BaNiPt₃O₈ (space group R3̄m), 300 K by ML-r²SCAN+U → four phonon percent of heat carrying phonons scattering 5.9
Zn4As2O9 (space group P21) by ML-r2SCAN → largest longitudinal g 55 mV m/N
Cs₂K₂Ra₅O₇ (space group P3̄m1) by ML-r²SCAN+rVV10 → net moment 0.000 μB per atom
PdC₄N₂H₆Br₂ (space group P2₁/c) by ML-r²SCAN+SOC → conduction spin splitting 0.0 meV